{"compound": "AgC6O2N2H5S", "space_group": "P2_1/c", "method": "ML-HSE", "estimated band-gap energy [eV]": 3.50}
{"compound": "ScCrTaO6", "space_group": "P4_2nm", "method": "ML-HSE", "estimated band-gap energy [eV]": 1.90}